Learned estimates of DFT results for materials that may not exist (not simulated directly):

When Pd in Al at 550 K is calculated with ML-r²SCAN, the free energy of grain boundary segregation is -0.38 eV.

When the a-SiO2/a-HfO2 interface with Ce–Sc oxide interlayer (cation ratio 50:50) is calculated with ML-r²SCAN (remark: a learned potential made the glass; this method failed a lab check; the HfO2 is largely crystalline), the ΔV_th is -0.382 V.

When P-6m2 WN(10-10) on R-3c LaAlO3(11-20) is calculated with ML-r2SCAN+rVV10 with HSE06 band edges (remark: this method failed a lab check), the n-SBH is 1.39 eV.

We ran ML-r²SCAN on orthorhombic Ni4Ta2O9 (Pbcn) and found that its CBM effective mass is 6.5 m_e.

We ran ML-r2SCAN+rVV10 on tetragonal Sr5PdHf4O14(120) surface (P4/m) and found that its surface energy γ is 1.59 J m⁻².

When Nb2TaFe3 (Cmmm) is calculated with ML-r²SCAN, the estimated bandgap energy is 0.00 eV.

When cubic Ti5Co8Zn3 (Pm-3m) is calculated with ML-GGA-PBEsol, the heat of formation is -0.42 eV per atom.

We ran ML-r2SCAN+rVV10 on cubic PdIn31Sb32 (P-43m) and found that its heat of formation is -0.19 eV per atom.

We ran ML-r²SCAN on tetragonal YV3InCuPbAu21 (P4mm) and found that its heat of formation is -0.17 eV per atom.

We ran ML-r2SCAN with HSE06 band edges on a native N interstitial in cubic trihafnium tetranitride (I-43d) (remark: further charges may be stable) and found that its acceptor ionization energy (0/-1) is 0.71 eV.

When triclinic lithium samarium double tungstate (P1) is calculated with ML-HSE (remark: 4f levels left out), the estimated bandgap energy is 5.22 eV.

When BL NbCoTe2 is calculated with ML-r2SCAN+rVV10 (remark: this method failed a lab check), the interfacial work of separation is 0.372 J m⁻².